BiCr12Li5 [Immm, orthorhombic] by ML-r2SCAN => density of states at the Fermi level with spin-orbit coupling 0.260 per eV per atom
AgBrO8Se2 [C2/m, monoclinic] by ML-r²SCAN+rVV10 shifted to the HSE06 gap => Abbe number 11.2
SrAg2P4O12 [P4/nbm] by ML-r2SCAN => conduction-band effective mass parallel to the ab plane 0.51 m_0
SrIn2O4 [P4122] by ML-r2SCAN => zero-point vibrational energy (ZPVE) 54.6 meV/atom
BiNi2O14Re2Sb [P3, trigonal] by ML-r²SCAN+U => electron effective mass m_e* along the c direction 1.66 m_0
Cr8Fe4N10Ti2Tl6Zr [P-1, triclinic] by ML-r2SCAN => D_calc 8.31 g/cm^3
Sc4Cr4MoC3N6 [Imm2] by ML-r2SCAN => interband imaginary permittivity ε″ at 3 eV 12.3
CaCs2F6Sr [P21/c, monoclinic] by ML-r²SCAN shifted to the HSE06 gap => E_onset (direct absorption, α = 10/μm) 9.50 eV
CdF8HK6Rb [P212121, orthorhombic] by ML-r²SCAN shifted to the HSE06 gap => birefringence value (Δn) at λ = 589 nm 0.0043
La2RhAgSn4 [Amm2] by ML-r2SCAN => minimum principal-axis bare plasma energy ħω_p,min 2.42 eV
RaGaAg9P5Se18 [P1] by ML-r²SCAN+rVV10 and r²SCAN => averaged LO-phonon energy E_LO 15.4 meV
AgAu2Ca4 [Cm, monoclinic] by ML-r2SCAN => electrical resistivity times electron mean free path (ρ·λ) for transport along the best axis 21.4 ×10⁻¹⁶ Ω m²
CaEuGe2Sn2 [P-3m1, trigonal] by ML-r2SCAN => magnetic moment 0.361 Bohr magnetons per atom
Zn3Se2S [Cc], interstitial Se, in the growth that favours it most by ML-r²SCAN+rVV10 with HSE06 band edges (remark: further charges may be stable) => E_f(q = 0, E_F = E_VBM) 2.70 eV
BaCl6Cs2 [Fm-3m, cubic], at 300 K by ML-r²SCAN+rVV10 => 100 × κ_C/(κ_P + κ_C) 22.6
SY8 [P-62m, hexagonal] by ML-r2SCAN => single-crystal elastic constant C33 86 GPa
AlCr4LiSe8 [F-43m, cubic] by ML-r2SCAN => conduction-band density-of-states effective mass 0.44 m_0
OPdZn [P-62m, hexagonal] by ML-r2SCAN => L* 67.7
CaCr2HK3O8 [P-1, triclinic] by ML-r²SCAN+U shifted to the HSE06 gap => zero-frequency electronic refractive index 1.80
Ba2Co4O11Sc2 [P2/m, monoclinic] by ML-r²SCAN+U => single-crystal elastic constant C66 77.9 GPa
Mg11Al7Si8 [Immm] by ML-r2SCAN => Young's modulus 84 GPa
La3Rh2Ga9 [Immm] by ML-r2SCAN => real part of the dielectric function at 633 nm 1.6
OsSi(110)/CuInSe2(101) by ML-r²SCAN+rVV10 => minimum distance across the interface d_min 2.31 Å
CuAl2 contact to 4H-SiC(000-1) by ML-r²SCAN with HSE06 band edges (remark: this method failed a lab check) => Schottky barrier height for holes 0.83 eV